Estimates for ideal, clean interfaces

ML-predicted r2SCAN+rVV10 run on Rb2S(110)/La2Hf2O7(110) finished: work of separation per unit area = 0.64 J/m2
ML-predicted r2SCAN+rVV10 run on RbDyS2(10-11)/Ba3P14(010) finished: work of separation per unit area = 0.55 J/m2
ML-predicted r2SCAN+rVV10 run on Na(110) on a Sc-terminated ScB2(0001) substrate (remark: this method has passed no lab check, and failed one on pairs that react) finished: interface separation energy = 1.09 J/m2
ML-predicted r2SCAN+rVV10 run on LaRu2(110)/ScB12(110) finished: work of separation per unit area = 5.07 J/m2
ML-predicted r2SCAN+rVV10 run on Pd7Se2(001)/Ca2GeO4(010) (remark: this method failed a lab check: work of separation) finished: work of separation per unit area = 1.22 J/m2
ML-predicted r2SCAN+rVV10 run on Sb(0001)/CaAgAs(0001) (remark: this method failed a lab check: work of separation) finished: work of separation per unit area = 0.54 J/m2
ML-predicted r2SCAN+rVV10 run on NaLuS2(0001)/ZrS2(0001) finished: work of separation per unit area = 0.57 J/m2
ML-predicted r2SCAN+rVV10 run on Pm-3m VIr3(100) on F-43m SiGe(110) (remark: this method failed a lab check: work of separation) finished: work of separation per unit area = 4.49 J/m2
ML-predicted r2SCAN+rVV10 run on YGa2(0001)/HfMo2(111) finished: work of separation per unit area = 4.09 J/m2
ML-predicted r2SCAN+rVV10 run on Hf2N2S(0001)/CaSO4(001) finished: work of separation per unit area = 0.63 J/m2
ML-predicted r2SCAN+rVV10 run on P63/mmc Sr(10-10) on Immm Ti3B4(001) finished: work of separation per unit area = 1.14 J/m2
ML-predicted r2SCAN+rVV10 run on TiAl(110)/MoB(001) finished: work of separation per unit area = 4.14 J/m2
ML-predicted r2SCAN+rVV10 run on Ni2Si(001)/NbSe2(0001) finished: work of separation per unit area = 1.4 J/m2
ML-predicted r2SCAN+rVV10 run on HfSe2(0001)/cubic GaN(111)A finished: work of separation per unit area = 1.19 J/m2
ML-predicted r2SCAN+rVV10 run on P-4m2 InGaAs2(100) [zincblende (110)] on Pnma LaYO3(100) finished: work of separation per unit area = 1.41 J/m2
ML-predicted r2SCAN+rVV10 run on TbZn(100)/HfGeO4(001) (remark: this method failed a lab check: work of separation) finished: work of separation per unit area = 3.27 J/m2
ML-predicted r2SCAN+rVV10 run on La(001) on a Mo5Si3(101) substrate (remark: this method has passed no lab check, and failed one on pairs that react) finished: interface separation energy = 3.29 J/m2
ML-predicted r2SCAN+rVV10 run on SrRuO3(010)/PtGe(011) finished: work of separation per unit area = 1.68 J/m2
ML-predicted r2SCAN+rVV10 run on Zn(0001) on a MoSi-terminated Mo3Si(001) substrate (remark: this method has passed no lab check, and failed one on pairs that react) finished: interface separation energy = 2.53 J/m2
ML-predicted r2SCAN+rVV10 run on Y2C3(100)/CuAl(001) finished: work of separation per unit area = 2.66 J/m2
ML-predicted r2SCAN+rVV10 run on YGe(010)/TiO(20-1) finished: work of separation per unit area = 2.43 J/m2
ML-predicted r2SCAN+rVV10 run on Fm-3m Ni(111) on R-3c AlF3(0001) (remark: this method failed a lab check: work of separation) finished: work of separation per unit area = 0.43 J/m2
ML-predicted r2SCAN+rVV10 run on ZrRu(100)/TlF3(101) (remark: this method failed a lab check: work of separation) finished: work of separation per unit area = 8.62 J/m2
ML-predicted r2SCAN+rVV10 run on Im-3m Cs(110) on Fd-3m LuIr2(100) finished: work of separation per unit area = 1.27 J/m2
ML-predicted r2SCAN+rVV10 run on Sr(10-11)/AlAs(110) (remark: this method failed a lab check: work of separation) finished: work of separation per unit area = 1.33 J/m2
ML-predicted r2SCAN+rVV10 run on I41/amd TiO2(101) on Fm-3m Cs2PbCl6(110) finished: work of separation per unit area = 0.32 J/m2
ML-predicted r2SCAN+rVV10 run on GaP(110)/Rb3AuO(110) finished: work of separation per unit area = 0.46 J/m2
ML-predicted r2SCAN+rVV10 run on WB2(10-12)/Gd2BiO2(101) finished: work of separation per unit area = 1.74 J/m2
ML-predicted r2SCAN+rVV10 run on TiW(100) [bcc (100)]/PtO2(110) (remark: this method failed a lab check: work of separation) finished: work of separation per unit area = 6.49 J/m2
ML-predicted r2SCAN+rVV10 run on ZrMo2(111)/cubic PbTiO3(100) (remark: this method failed a lab check: work of separation) finished: work of separation per unit area = 2.89 J/m2
ML-predicted r2SCAN+rVV10 run on Mo3Si(111)/NiSb(0001) finished: work of separation per unit area = 4.78 J/m2
ML-predicted r2SCAN+rVV10 run on Fm-3m TiC(100) on P21/c NdSe2(100) (remark: this method failed a lab check: work of separation) finished: work of separation per unit area = 0.8 J/m2